Predictions of a model fitted to DFT for possibly hypothetical materials (not first-principles results)

tetragonal InPS₄(100) with a hexagonal ruthenium(10-10) overlayer / ML-r²SCAN+rVV10 with HSE06 band edges (remark: this method failed a lab check) / Schottky barrier Φ_n: 1.93 eV
bcc Ca, dilute Ti impurity / ML-DFT-r2SCAN / solution energy relative to the elemental solute: 1.17 eV
amorphous Si75Mg13Sc12 oxide / ML-DFT-HSE06 (remark: a learned potential made the glass) / estimated bandgap energy with band tails included: 5.68 eV
MnNiAu6 (P4/mmm), Au migration by the vacancy mechanism, path: the easiest / ML-r²SCAN on a learned potential's paths / activation energy for migration: 0.52 eV
TmV3O9 (C2/c) / ML-r²SCAN+rVV10 / bulk modulus B_0: 35.3 GPa
Fr2RaP2O6 (R-3m), (01-15) surface / ML-DFT-r2SCAN / surface energy: 0.38 J/m2
melt-quenched amorphous Si–Ta–O–N (31.6 at.% Si, 4.7 at.% Ta, 40.7 at.% O and 22.9 at.% N) / ML-DFT-r2SCAN (remark: a learned potential made the glass) / ΔE_f: -2.12 eV per atom
Tc₃Al₅B (#63) / ML-DFT-r2SCAN / ΔE_f: -0.42 eV per atom
AgSbCl₆ (#12) / ML-DFT-r2SCAN / shear elastic modulus: 5.6 GPa
interface of Al₀.₃₁₂₅Ga₀.₆₈₇₅As₀.₂₅Sb₀.₇₅ with In₀.₉₃₇₅Al₀.₀₆₂₅As₀.₈₁₂₅Sb₀.₁₈₇₅, strained to GaSb (001) / ML-HSE06 + SOC (remark: this method failed a lab check) / band offset CBM(second layer) − CBM(first layer): -0.80 eV
NH₄SCN (011) (#14) / ML-RPBE / RPBE ΔE_ads(*H): 1.15 eV
β-Al1.25Ga0.75O3/β-Al0.5Ga1.5O3 on β-Al0.5In0.25Ga1.25O3(001) / an ML model of a dielectric-dependent hybrid + SOC (remark: this method failed a lab check) / band offset CBM(second layer) − CBM(first layer): -0.72 eV